Rough figures, taken from calculations and perturbed at random

According to approximate DFT-HSE06, Nb_{Hf}–Vac_{O} in monoclinic hafnium dioxide (P21/c) has a (2-/3-) defect level above the top of the valence band of 4.83 eV.